Output of a DFT surrogate for real and hypothetical materials (not first-principles results)

With ML-r2SCAN, we obtain for a (110)-oriented surface of Tl$_2$ZnSnSe$_4$ in I$\bar{4}$2m an ionization energy of 4.68 eV. With ML-r2SCAN, we obtain for a (01$\bar{1}$2)-oriented surface of BaBeO$_2$ in P3$_1$21 an ionization energy of 4.37 eV. Calculations on the (11-1) surface of Cs3AlO3 in C2/m with ML-r2SCAN yield an ionization energy of 2.45 eV. Calculations on the (110) surface of Mn5SnO8 in P1 with ML-r2SCAN+U yield an ionization energy of 4.78 eV. With ML-r2SCAN, we obtain for a (100)-oriented surface of TlPbHfTaO$_6$ in Aem2 an ionization energy of 5.51 eV. Calculations on the (100) surface of Fe3Pb2O8 in P21/c with ML-r2SCAN yield an ionization energy of 5.38 eV. Calculations on a (111)-oriented surface of Cs$_2$Ag$_2$HfTe$_4$ in C222 with ML-r2SCAN+rVV10 yield an ionization energy of 4.31 eV. Calculations on a (0001)-oriented surface of NaAlP$_2$S$_6$ in P$\bar{3}$1c with ML-r2SCAN+rVV10 yield an ionization energy of 6.76 eV.